Surrogate-model predictions

{"compound": "HfZrO₄", "space_group": "Pc, No. 7", "system": "Na–Mn defect pair (Naᵢ–Mn_Hf), ordered alloy phase", "method": "surrogate HSE06", "binding energy (Mn_Hf× + Naᵢ• -> (Mn_Hf-Naᵢ)•, positive means attraction) [eV]": 0.31}
{"compound": "zinc blende InP", "system": "W–S defect pair (W_In–S_P)", "method": "surrogate HSE06", "binding energy (S_P• + W_In× -> (S_P-W_In)•, positive means attraction) [eV]": 0.4}
{"compound": "hafnon (HfSiO₄)", "system": "Na–Al defect pair (Na_Hf–Al_Hf)", "method": "ML-predicted HSE06", "binding energy (Al_Hf× + Na_Hf• -> (Al_Hf-Na_Hf)•, positive means attraction) [eV]": 0.96}
{"compound": "alpha-GaN", "system": "La–B defect pair (La_Ga–B_Ga)", "method": "ML-estimated HSE06", "binding energy (B_Ga× + La_Ga× -> (B_Ga-La_Ga)×, positive means attraction) [eV]": 0.57}